Formula  Space group  Functional  Result
monoclinic Ga2O3(100) deposited on trigonal CaMg2As2(0001)  -  ML-r²SCAN+rVV10 with HSE06 band edges  valence offset (film less substrate) -3.76 eV
GaAuBeS3  Cm  ML-HSE06 with spin-orbit coupling where it matters, over all directions  mean electron mass 0.269 electron masses